Surrogate-model predictions

wurtzite GaN, Ge_Ga substitution next to a Be_i interstitial
functional: ML-predicted HSE06
binding energy (positive if they attract) (Ge_Ga(+1) + Be_i(+2) → Ge_Ga–Be_i(+3)): -1.04 eV

4H-SiC (P63mc), Be on the Si sublattice paired with Sn occupying one C site at nearest-neighbour distance
functional: ML-estimated HSE06
binding energy with pair and constituents neutral: 3.38 eV

sinoite (Si2N2O), iodine on the oxygen site next to oxygen on the nitrogen site
functional: surrogate HSE06
complex binding energy for total charge -2: 0.98 eV

α-Al2O3 (R-3c), Nb_Al-V_O complex
functional: estimated HSE06
complex binding energy, Nb_Al(+1) + v_O(+1) → Nb_Al–v_O(+2): 0.94 eV

Ge-I, N interstitial in the first coordination shell of Ga at a site normally held by Ge
functional: surrogate HSE06
complex binding energy with E_F at mid-gap: 0.65 eV

HfSiO4 (I41/amd), complex of K substituting for Hf and an extra, interstitial F atom
functional: surrogate HSE06
stabilization energy of the pair in K_Hf(0) + F_i(0) → K_Hf–F_i(0): 1.88 eV

c-BN, Y_B-O_i pair
functional: ML-predicted HSE06
binding energy (positive if they attract) (Fermi level at mid-gap): 0.93 eV

bixbyite In2O3 (Ia-3), nearest-neighbor pair of a K interstitial and a missing In atom
functional: ML-HSE06
equilibrium binding energy at the host's own trapped hole's level: -0.13 eV

C (Fd-3m), nearest-neighbour configuration of the Se-on-C substitution and an extra H atom between lattice sites
functional: ML-HSE06
neutral complex dissociation energy: 1.9 eV

rutile SnO2, complex of substitutional carbon on the oxygen sublattice and substitutional calcium on the tin sublattice
functional: estimated HSE06
binding energy (positive if they attract) (C_O(+6) + Ca_Sn(-2) → C_O–Ca_Sn(+4)): 5.22 eV

zircon, ZrSiO4, substitutional Mo on the Si site next to La substituting for Zr
functional: ML-HSE06
binding energy of the neutral pair: 3.84 eV

wurtzite AlN, C on N's site next to Cl on N's site
functional: surrogate HSE06
binding energy (positive if they attract) (between neutral defects): 3.82 eV

monoclinic HfO2, Sn on Hf's site next to Te on O's site
functional: ML-HSE06
binding energy, neutral complex from neutral partners: 0.78 eV

β-Ga2O3, O interstitial in the first coordination shell of Y substituting for Ga
functional: surrogate HSE06
complex binding energy with E_F at mid-gap: 0.42 eV

zinc-blende CdTe, Zr at a Cd site beside substitutional Sr on the Cd sublattice
functional: ML-predicted HSE06
neutral binding energy: 0.05 eV

MgO (Fm-3m), nearest-neighbor pair of titanium replacing a magnesium atom and tin in place of one magnesium atom
functional: surrogate HSE06
binding energy for all-neutral constituents: 0.37 eV

cubic BAs (F-43m), W on the B sublattice next to the V_B defect
functional: ML-predicted HSE06
binding energy (positive if they attract) (W_B(+2) + v_B(0) → W_B–v_B(+2)): 1.57 eV

tetragonal SrTiO3 (I4/mcm), nearest-neighbor pair of a Ni_i interstitial and lithium substituting for strontium
functional: ML-estimated HSE06
binding energy (positive if they attract) (Li_Sr(0) + Ni_i(+2) → Li_Sr–Ni_i(+2)): 0.77 eV

2H-MoS2 (P63/mmc), nearest-neighbor pair of a silicon atom occupying a molybdenum site and calcium in place of one molybdenum atom
functional: ML-predicted HSE06
Fermi-level-dependent binding energy at mid-gap: 0.53 eV

bulk 2H-WSe2, Si on Se's site next to interstitial Fe
functional: surrogate HSE06
pair binding energy (Si_Se(-2) + Fe_i(+1) → Si_Se–Fe_i(-1)): 1.21 eV

α-quartz SiO2, N at an interstitial site and the Zn-on-Si substitution side by side
functional: ML-predicted HSE06
binding energy (positive if they attract) (Zn_Si(0) + N_i(+1) → Zn_Si–N_i(+1)): 3.23 eV

hexagonal La2O3, Ge on La's site next to N on O's site
functional: surrogate HSE06
association energy for Ge_La(+1) + N_O(+5) → Ge_La–N_O(+6): 0.94 eV

litharge-type SnO, Be_Sn substitutional defect next to H at an interstitial site
functional: ML-estimated HSE06
binding energy of the complex formed via Be_Sn(-1) + H_i(+1) → Be_Sn–H_i(0): 0.81 eV

zinc-blende InP (F-43m), Ga on P's site next to Se on P's site
functional: ML-predicted HSE06
binding energy (Fermi level at the conduction band's bottom): 0.53 eV